Surrogate-model predictions

Formula	Case	Theory	Complex binding energy for total charge +1 [eV]
3C-SiC	beryllium interstitial paired with an iron atom at an interstitial site	estimated HSE06	0.98